Approximate values from a learned model (not simulated directly)

We ran ML-HSE06 hybrid DFT on Mo2LaNaO6 (space group Pmc2_1, #26) and found that its E_form is -2.37 eV per atom.

When Rh2DyGe2 (space group I4/mmm, #139) is calculated with ML-r2SCAN meta-GGA, the E_form is -0.96 eV per atom.

We ran ML-r2SCAN meta-GGA on Co3Ag4 (space group R-3m, #166) and found that its E_form is 0.19 eV per atom.

When Rb2La2PaTe6 (space group C2/m) is calculated with ML-r²SCAN+rVV10, the E_form is -1.55 eV per atom.

When AlP2O6 (space group P63) is calculated with ML-r2SCAN meta-GGA, the E_form is -2.54 eV per atom.

We ran ML-r2SCAN meta-GGA on Zn3Cr10Tc3Ge6Pd12 (space group I-4, #82) and found that its E_form is -0.22 eV per atom.

When KNa2NpO5 (space group Immm) is calculated with ML-r2SCAN meta-GGA, the E_form is -2.38 eV per atom.

We ran ML-r2SCAN meta-GGA on AlSi3C4As (space group P3m1) and found that its E_form is -0.17 eV per atom.